Neither calculated nor measured, every value below is a machine-learned model's estimate of what the named method would find. Some random noise has been added.

System: the Co(0001)/Ti-ended PbTiO3(100) interface after the addition of zirconium impurities at 4.6e14 cm⁻² (remark: this method failed a lab check: a work of adhesion's change between two substrates); functional: surrogate r2SCAN+rVV10; work of separation after relaxation: 2.52 J/m2.
System: beryllium on the Si sublattice where TaGe2 (CrSi2 type) meets Si(110) (remark: an idealized interface); functional: surrogate DFT (r2SCAN); best-site segregation energy (interface minus semiconductor interior): -1.8 eV.
Surrogate hybrid DFT (HSE06) | the Sc$_{i}$–C$_{Zn}$ center in ZnTe | pairing energy for neutral defects (positive means attraction) | 2.0 eV
Q: What is the surrogate DFT (r2SCAN) interfacial segregation energy for substitutional tin at the buried interface of amorphous La0.6Sc0.4O1.5-covered SiGe(001) (remark: an idealized interface; a learned potential made the glass)? A: about 0.17 eV.
Result for the Cr_i-B_i associate in zinc-blende SiGe (ordered alloy structure), surrogate hybrid DFT (HSE06) level, pair binding energy for neutral pair from neutral constituents (isolated defects minus complex): about 1.6 eV.
The surrogate DFT (r2SCAN) segregation energy (best interface site versus semiconductor bulk, negative values favour pile-up) for one arsenic atom in place of a host Si atom at the interface that Si(001) forms with amorphous Al2Hf2O7 (remark: an idealized interface; a learned potential made the glass) is -0.16 eV.
With the surrogate hybrid DFT (HSE06) functional, the binding energy E<sub>b</sub> (positive = bound) for neutral pair from neutral constituents for a complex of an interstitial H atom and a Te-on-As substitution (H<sub>i</sub>–Te<sub>As</sub>) in CuAu-type In<sub>0.5</sub>Ga<sub>0.5</sub>As (ordered alloy) works out to about 0.22 eV.
We consider a vacant site bordered by one Be and three Al in substitutional positions in diamond-cubic Ge (Fd-3m) (remark: all defects neutral), for which the surrogate hybrid DFT (HSE06) total vacancy-dopant binding energy is 1.98 eV.
Applied to Ti2Cu3 on Si(110) with an interstitial chlorine atom at the interface (remark: an idealized interface), surrogate DFT (r2SCAN) gives the best-site segregation energy (interface minus semiconductor interior) as about -3.8 eV.
Within the surrogate DFT (r2SCAN) approximation, the minimum segregation energy (interface minus semiconductor interior, at the most favourable site) for amorphous Nb2O5 on Si(001) with one vanadium atom in an interstitial position at the interface (remark: an idealized interface; a learned potential made the glass) takes the value -0.3 eV.
The surrogate hybrid DFT (HSE06) number for the complex binding energy (neutral pair from neutral constituents, > 0 is attractive) of a substitutional F atom next to a substitutional Ru atom in diamond-cubic Ge (Fd-3m) is 1.6 eV.
What does surrogate hybrid DFT (HSE06) give for the trapping energy (energy released when the neutral cluster binds one more neutral interstitial) of the vacancy-dopant cluster SeV in diamond-cubic germanium (Fd-3m) with ruthenium at an interstitial site attached? 3.7 eV.
Using surrogate DFT (r2SCAN), we find that the segregation energy (dopant energy at the best interface site minus that inside the semiconductor) for an extra tungsten atom between lattice sites at the SiGe(001) face beneath a layer of YGe (remark: an idealized interface) is -1.9 eV.
Turning to the Pd(001)/Sr-ended SrHfO3(101) interface with 2/3 ML of carbon (remark: not checked against measurements), the surrogate DFT (r2SCAN) impurity-modified work of separation amounts to about 1.08 J/m2.
With exchange and correlation described by surrogate DFT (r2SCAN), the interfacial work of separation (both surfaces relaxed, impurity retained by the one that binds it more strongly) for the Ce(001)/Zr-ended ZrB2(0001) interface with an amount of sulfur equivalent to 1 ML (remark: not checked against measurements) is about 2.0 J/m2.
The segregation energy (negative when the best interface site is more stable than a site inside the semiconductor) for one nitrogen atom in an interstitial position at an interface site in the amorphous AlLaO3/Ge(001) stack (remark: an idealized interface; a learned potential made the glass), according to surrogate DFT (r2SCAN), is -2.01 eV.
For the As–Te complex (As_F–Te_F) in calcium fluoride (Fm-3m), surrogate hybrid DFT (HSE06) gives the association energy for neutral pair from neutral constituents (isolated defects minus complex) as 2.2 eV.
